At the ML-r²SCAN level, Mo₂Nb₄Si₅ [Ibam, orthorhombic] shows a resistivity at 300 K of 85 μΩ cm.

At the ML-GGA-PBEsol level, ScTa6Po24As9Se18 [Amm2] shows a resistivity at 300 K of 88 μΩ cm.

According to ML-r²SCAN, Sn₆Ag₃Lu₃Li₇ [P-62m, hexagonal] has a resistivity at 300 K of 30 μΩ cm.

At the ML-r²SCAN level, SnMn [P6/mmm, hexagonal] shows a resistivity at 300 K of 37 μΩ cm.

At the ML-r²SCAN level, Ta9Nb3Tc4 [Cmcm] shows a resistivity at 300 K of 11 μΩ cm.

At the ML-r²SCAN level, La₂LuN₂ [P-3m1, trigonal] shows a resistivity at 300 K of 40 μΩ cm.

At the ML-r²SCAN level, Li2PdSi [P63/mmc] shows a resistivity at 300 K of 16 μΩ cm.

According to ML-r²SCAN, Ga₃ZnY₃Ge₂ [P-62m, hexagonal] has a resistivity at 300 K of 54 μΩ cm.